Properties predicted by machine learning for real and hypothetical materials (not simulated directly).

Task: estimate the ML-DFT-r2SCAN result for Sr10CuPb3S2O10 in P213.
Answer: κ_ph,min 0.674 W/(m K)